formula, space group, case, theory, remark, result
Zn0.8125Cd0.1875S0.25Se0.75/Ga0.25In0.75As heterojunction on Si0.75Ge0.25(110), -, -, ML-HSE06 + SOC, this method failed a lab check, conduction band offset of In0.75Ga0.25As with respect to Zn0.8125Cd0.1875S0.25Se0.75 -0.49 eV
monolayer BiOBr on Ni(100), -, -, ML-r²SCAN+rVV10, -, energy per unit area to separate the interface into unrelaxed slabs 0.70 J m-2
AlNdSrO4, I4mm, (110) surface, ML-r2SCAN, -, surface energy σ 1.44 J m-2
MoAl8Sm3Pr3O24, Pm, T = 300 K, ML-r2SCAN, -, κL (isotopically pure) 4.6 W/m-K